ML-DFT (r2SCAN) predicts that GaMg [No. 62] has an intrinsic resistivity at 300 K of 13.3 μΩ·cm. ML-DFT (r2SCAN) gives BaAl2 [Fd-3m] an intrinsic resistivity at 300 K of 33.4 μΩ·cm. ML-DFT (r2SCAN) gives TbCoGe [No. 62] an intrinsic resistivity at 300 K of 103 μΩ·cm. ML-DFT (r2SCAN) gives Ca6In5Ge [No. 65] an intrinsic resistivity at 300 K of 24.7 μΩ·cm. ML-DFT (r2SCAN) predicts that Ta2Nb5FeSn2Pt4 [No. 51] has an intrinsic resistivity at 300 K of 64 μΩ·cm. ML-DFT (r2SCAN) gives BaAgGa2 [No. 166] an intrinsic resistivity at 300 K of 48 μΩ·cm. ML-DFT (r2SCAN) gives BaPd2P4 [No. 139] an intrinsic resistivity at 300 K of 48 μΩ·cm. ML-PBEsol+SOC predicts that V21CrSb9 [No. 223] has an intrinsic resistivity at 300 K of 148 μΩ·cm. ML-DFT (PBEsol) gives Yb3Mn2In3Cu16Ni3 [No. 189] an intrinsic resistivity at 300 K of 21.8 μΩ·cm. ML-DFT (r2SCAN) gives Sr2Ni5Si4 [No. 12] an intrinsic resistivity at 300 K of 47 μΩ·cm. ML-DFT (r2SCAN) gives Y8Si3S4 [No. 12] an intrinsic resistivity at 300 K of 48 μΩ·cm. ML-PBEsol+SOC predicts that PdMo2 [Fm-3m] has an intrinsic resistivity at 300 K of 20.5 μΩ·cm. ML-DFT (r2SCAN) predicts that HoIn2Ag15Pt [No. 166] has an intrinsic resistivity at 300 K of 12.6 μΩ·cm. ML-DFT (r2SCAN) predicts that YAgSi [No. 194] has an intrinsic resistivity at 300 K of 54 μΩ·cm. ML-DFT (r2SCAN) gives Ni2Zr3B2N3 [No. 44] an intrinsic resistivity at 300 K of 37.3 μΩ·cm. ML-DFT (PBEsol) predicts that Sc4TaP5 [No. 87] has an intrinsic resistivity at 300 K of 20.9 μΩ·cm.